Estimates for ideal, clean interfaces

According to surrogate r2SCAN+rVV10, Pm-3m BaNbO3(100) on Pm-3m ThRh3(111) has a work of separation of 2.45 J/m².